Nominal ML-estimated bulk modulus of Rb2Fe3S4: 25.0 GPa
Quick answer: Fe(BrO3)3 (space group P63, #173) has a room-temperature ML-estimated incompressibility of 32.3 gigapascals.